Surrogate-model predictions

According to surrogate r2SCAN+rVV10, the NdMg2(100)/Al(100) interface has a separation work of 2.09 J m-2.
According to surrogate r2SCAN+rVV10, the Hf3Te2(001)/SrSb2O6(10-12) interface (remark: this method failed a lab check: work of separation) has a separation work of 0.52 J m-2.
At the surrogate r2SCAN+rVV10 level, Fe(110) on TiB(210) (FeB structure) (remark: this method has passed no lab check, and failed one on pairs that react) shows an ideal work of separation (W_sep) of 4.46 J m-2.
According to surrogate r2SCAN+rVV10, a film of Pd(001) on La2SiO5(100) (X1 oxyorthosilicate type) (remark: this method failed a lab check: a work of adhesion's change between two substrates) has an ideal work of separation (W_sep) of 1.13 J m-2.
According to surrogate r2SCAN+rVV10, the ZrIr3(110)/AlP(100) interface (remark: this method failed a lab check: work of separation) has a separation work of 4.02 J m-2.
At the surrogate r2SCAN+rVV10 level, the YPt2(110)/TiRu(100) interface shows a separation work of 4.29 J m-2.
According to surrogate r2SCAN+rVV10, the LiZn(110)/CrO2(100) interface has a separation work of 2.7 J m-2.
At the surrogate r2SCAN+rVV10 level, a film of Ni(111) on OsO2(101) (rutile type) (remark: this method has passed no lab check, and failed one on pairs that react) shows an ideal work of separation (W_sep) of 2.75 J m-2.
At the surrogate r2SCAN+rVV10 level, the Cu3Au(100)/Ta2B(001) interface shows a separation work of 4.45 J m-2.
At the surrogate r2SCAN+rVV10 level, the Zr2Si(101)/AgAlS2(110) interface (remark: this method failed a lab check: work of separation) shows a separation work of 1.9 J m-2.
According to surrogate r2SCAN+rVV10, a film of Au(001) on RuB2(210) (ruthenium diboride type) (remark: this method has passed no lab check, and failed one on pairs that react) has an ideal work of separation (W_sep) of 2.74 J m-2.
At the surrogate r2SCAN+rVV10 level, the Fe(110)/Te(10-10) interface (remark: this method failed a lab check: work of separation) shows a separation work of 2.28 J m-2.
At the surrogate r2SCAN+rVV10 level, the MgTi2O5(110)/BaTe(100) interface shows a separation work of 0.82 J m-2.
According to surrogate r2SCAN+rVV10, the RhTe(10-10)/TiRu(110) interface has a separation work of 2.94 J m-2.
According to surrogate r2SCAN+rVV10, the BaMoO3(110)/TaB2(0001) interface has a separation work of 2.51 J m-2.
According to surrogate r2SCAN+rVV10, the TiO2(101) [I4_1/amd]/Y3GaO6(110) interface has a separation work of 1.31 J m-2.